Surrogate-model predictions

Task: estimate the ML-predicted HSE06 result for Mn substituting for Hf paired with Sr substituting for Hf in polar orthorhombic HfO2 (space group Pca21).
Answer: complex binding energy (Fermi level at the host's own trapped hole's level, energy released on pairing) -0.59 eV